Calculated results with some random noise added

4H-SiC (space group P63mc), Be on Si's site next to Be on Si's site
functional: approximate HSE06 hybrid DFT
remark: Be_Si–Be_Si(0) may not be converged; Be_Si–Be_Si can rearrange into a lower defect
(−/0) acceptor level above the valence band: -0.09 eV

wurtzite AlN (space group P63mc), C on N's site next to Y on Al's site
functional: approximate HSE06 hybrid DFT
binding energy of the complex (energy released on pairing) for C_{N}^- + Y_{Al}^0 -> (C_{N}-Y_{Al})^-: -0.54 eV

diamond-cubic germanium, Ag hopping between interstitial positions, singly positive
functional: approximate HSE06 hybrid DFT
3D migration energy barrier Em: 0.08 eV

diamond cubic silicon, H at an interstitial site next to substitutional C
functional: approximate HSE06 hybrid DFT
(−/0) acceptor level below the conduction band: 0.11 eV

HfSiO4 (space group I41/amd), Ti migration by the interstitial mechanism, zircon-type, charge +4
functional: approximate r2SCAN meta-GGA
remark: r2SCAN's barrier changed by +0.55 eV from the smaller supercell to the larger, so it may not be converged in the cell's size
migration energy (Em) parallel to [0 0 1]: 0.94 eV

ordered Hf0.5Zr0.5O2 (space group Pc), O vacancy next to a C substitutional on O, ordered arrangement of the alloy atoms
functional: approximate HSE06 hybrid DFT
binding energy of the complex (energy released on pairing) for C_{O}^+ + V_{O}^2+ -> (C_{O}-V_{O})^3+: 0.75 eV

alpha-aluminum oxide, Al vacancy next to a N substitutional on O
functional: approximate HSE06 hybrid DFT
remark: N_O–v_Al can rearrange into a lower defect; v_Al can rearrange into a lower defect
binding energy of the complex (energy released on pairing) for N_{O}^0 + V_{Al}^- -> (N_{O}-V_{Al})^-: 2.89 eV

monoclinic zirconium dioxide (space group P21/c), Ti substitutional on Zr next to a Hf substitutional on Zr
functional: approximate HSE06 hybrid DFT
(2−/−) double acceptor level above the valence band: 5.03 eV

monoclinic hafnia, F hopping between interstitial positions, singly negative
functional: approximate r2SCAN meta-GGA
migration barrier within the (1 0 0) plane: 1.71 eV

α-quartz silica, Na at an interstitial site next to a Ge substitutional on Si
functional: approximate HSE06 hybrid DFT
binding energy of the complex (energy released on pairing) for Ge_{Si}^0 + Na_{i}^+ -> (Ge_{Si}-Na_{i})^+: 0.09 eV

wurtzite GaN (space group P63mc), Be on Ga's site next to interstitial Be
functional: approximate HSE06 hybrid DFT
binding energy of the complex (energy released on pairing) for Be_{Ga}^- + Be_{i}^2+ -> (Be_{Ga}-Be_{i})^+: 1.92 eV

Si2N2O (space group Cmc21), O on N's site next to a vacancy of Si
functional: approximate HSE06 hybrid DFT
remark: O_N–v_Si can rearrange into a lower defect; v_Si can rearrange into a lower defect
binding energy of the complex (energy released on pairing) for neutral pair from neutral constituents: 4.63 eV

B4 zinc oxide, S substitutional on O next to a Mg substitutional on Zn
functional: approximate HSE06 hybrid DFT
(0/2+) transition level above the valence band: -0.19 eV

periclase (magnesium oxide), O vacancy next to a F substitutional on O
functional: approximate HSE06 hybrid DFT
binding energy of the complex (energy released on pairing) for F_{O}^+ + V_{O}^0 -> (F_{O}-V_{O})^+: 0.3 eV

zinc-blende GaAs (space group F-43m), Se on As's site next to Sn on Ga's site
functional: approximate HSE06 hybrid DFT
(0/2+) transition level above the valence band: 0.92 eV

rutile tin dioxide, In substitutional on Sn next to an In substitutional on Sn
functional: approximate HSE06 hybrid DFT
(−/0) acceptor level above the valence band: 0.48 eV